## LiBO2 (P21/c)
ML-r2SCAN+rVV10 results
estimated energy gap: 6.26 eV

## two-layer VCl2
ML-r2SCAN+rVV10 results
remark: this method failed a lab check
interfacial work of separation: 0.203 J/m2

## 1L-Bi2Te3 in contact with NiAl(110)
ML-r2SCAN+rVV10 results
work per unit area to rigidly separate the interface: 1.00 J/m2

## SrCuTiS3 (Cmcm), missing Cu atom (VCu)
ML-r2SCAN+rVV10 with HSE06 band edges results
remark: further charges may be stable
ε(-1/0) − E_v: 0.20 eV

## amorphous Sb28Ge16Te32Se24
ML-DFT-r2SCAN results
remark: a learned potential made the glass
static relative permittivity: 33.4

## CaScTe3Ir (P-4)
ML-r2SCAN, quasi-harmonic to first order results
r²SCAN orientation-averaged coefficient of linear thermal expansion at 300 K: 14.4 ppm/°C

## B8Re4N3(20-1) surface (C2/m)
ML-r2SCAN+rVV10 results
surface formation energy: 2.82 J/m2

## amorphous SiO2/HfO2 stack with an oxide layer whose cations are 50% silver and 50% zirconium
ML-DFT-r2SCAN results
remark: a learned potential made the glass; this method failed a lab check; the HfO2 is largely crystalline
gate threshold voltage shift: -0.677 V

## Li3AlF6 (C2)
ML-r2SCANh results
electronic dielectric constant: 1.91

## trigonal La2O3(01-11) with an InSe(0001) (P-6m2) overlayer
ML-r2SCAN+rVV10 with HSE06 band edges results
valence band offset E_v(InSe) − E_v(La2O3): 0.39 eV

## TaVGe2 (Pmn21), (210) surface
ML-DFT-r2SCAN results
E_vac − E_F: 4.48 eV

## Ta2Ni9Zn (P4/mmm)
ML-DFT-r2SCAN results
estimated energy gap: 0.00 eV

## BaI2(100) with a SrO(100) overlayer
ML-r2SCAN+rVV10 with HSE06 band edges results
valence band offset E_v(SrO) − E_v(BaI2): 2.10 eV

## Zr5Te6 (P-3m1), Te migration by the vacancy mechanism, path: the easiest
ML-r2SCAN+rVV10 on a learned potential's paths results
E_mig: 1.71 eV

## ZnSb2O6 (P-31m), neutral missing O atom (VO), O-rich regime
ML-DFT-HSE06 results
E_f: 3.58 eV

## EuBr3·6H2O (P2/c)
ML-r2SCAN+rVV10 results
rigidity modulus: 8.3 GPa